amorphous Ga19As5Ge3S73 by ML-HSE (remark: a learned potential made the glass) -> predicted E$_{g}$ (without band tails) 2.38 eV
GeSbSeS glass (atomic ratio Ge:Sb:Se:S = 32:25:5:38) by ML-HSE (remark: a learned potential made the glass) -> predicted E$_{g}$ (without band tails) 1.70 eV
amorphous Mg35As34Y31 oxide by ML-r²SCAN (remark: a learned potential made the glass) -> predicted E$_{g}$ including tail states 3.79 eV
Zn–Sc–Ti–O–N glass (28.9 at.% Zn, 8.9 at.% Sc, 8.9 at.% Ti, 40 at.% O and 13.3 at.% N) by ML-r²SCAN (remark: a learned potential made the glass) -> predicted E$_{g}$ including tail states 2.37 eV
Si–Sr–Y–O–N glass (23 at.% Si, 15.3 at.% Sr, 4.3 at.% Y, 36.7 at.% O and 20.7 at.% N) by ML-r²SCAN (remark: a learned potential made the glass) -> predicted E$_{g}$ including tail states 3.13 eV
amorphous Mg53Si47 oxynitride with 34% N by ML-HSE (remark: a learned potential made the glass) -> predicted E$_{g}$ including tail states 4.05 eV
amorphous Se31As19Te50 by ML-HSE (remark: a learned potential made the glass) -> predicted E$_{g}$ (without band tails) 1.44 eV
GaGeTeSe glass (atomic ratio Ga:Ge:Te:Se = 9:5:21:65) by ML-HSE (remark: a learned potential made the glass) -> predicted E$_{g}$ (without band tails) 1.65 eV